These calculated values have been blurred a little, so none is exact.

Here the CBO (In$_{0.125}$Al$_{0.875}$N − Al$_{0.1875}$Ga$_{0.8125}$N) for Al0.1875Ga0.8125N/In0.125Al0.875N on AlN(0001) is given by approximate HSE06 + spin-orbit coupling as about 0.4 eV.
Based on approximate HSE06 + spin-orbit coupling, the CBO (In$_{0.1875}$Ga$_{0.8125}$P − Al$_{0.375}$Ga$_{0.625}$P) for the AlGaP (Al content 37.5%)/InGaP (In content 18.75%) interface grown on Al$_{0.375}$Ga$_{0.625}$P(001) is estimated at 0.0 eV.
For the CdTe/CdMgTe (Cd content 12.5%) interface grown on CdTe(001), the approximate HSE06 + spin-orbit coupling CBO (Cd$_{0.125}$Mg$_{0.875}$Te − CdTe) is about 0.83 eV.
Q: What is the approximate HSE06 + spin-orbit coupling CBO (Al$_{0.9375}$Ga$_{0.0625}$P − GaAs) for GaAs/Al0.9375Ga0.0625P on GaAs(001)? A: -0.39 eV.
Q: What is the approximate HSE06 + spin-orbit coupling CBO (Ge − Al$_{0.0625}$Ga$_{0.9375}$P$_{0.625}$Sb$_{0.375}$) for the Al$_{0.0625}$Ga$_{0.9375}$P$_{0.625}$Sb$_{0.375}$/Ge interface grown on GaAs(110) (remark: this method failed a lab check: barrier for electrons)? A: about -0.18 eV.
For In0.6875Al0.125Ga0.1875As/InP on InP(001), the CBO (InP − In$_{0.6875}$Al$_{0.125}$Ga$_{0.1875}$As) at the approximate HSE06 + spin-orbit coupling level of theory is 0.25 eV.
Checked the approximate HSE06 + spin-orbit coupling CBO (InAs$_{0.5}$P$_{0.5}$ − In$_{0.3125}$Ga$_{0.6875}$As) for In0.3125Ga0.6875As/InAs0.5P0.5 on InP(110) and got about 0.25 eV.
For reference, the approximate HSE06 + spin-orbit coupling CBO (Al$_{0.4375}$Ga$_{0.5625}$As$_{0.8125}$Sb$_{0.1875}$ − GaAs$_{0.6875}$Sb$_{0.3125}$) for the GaAsSb (Sb content 31.25%)/Al$_{0.4375}$Ga$_{0.5625}$As$_{0.8125}$Sb$_{0.1875}$ interface grown on In$_{0.375}$Ga$_{0.625}$As(001) is about 0.6 eV.
For InAs/ZnSe0.125Te0.875 on InAs(110) (remark: this method failed a lab check: barrier for electrons), the approximate HSE06 + spin-orbit coupling CBO (ZnSe$_{0.125}$Te$_{0.875}$ − InAs) is about 1.28 eV.
The table lists the approximate HSE06 + spin-orbit coupling CBO (Ge − Zn$_{0.5625}$Cd$_{0.4375}$S) for the ZnCdS (Zn content 56.25%)/Ge interface grown on Ge(110) (remark: this method failed a lab check: barrier for electrons) as 0.3 eV.
Estimated CBO (Hg$_{0.1875}$Zn$_{0.1875}$Mg$_{0.625}$S$_{0.625}$Se$_{0.375}$ − Ge) for the Ge/Hg$_{0.1875}$Zn$_{0.1875}$Mg$_{0.625}$S$_{0.625}$Se$_{0.375}$ interface grown on GaAs(110) (remark: this method failed a lab check: barrier for electrons) (approximate HSE06 + spin-orbit coupling): 0.07 eV.
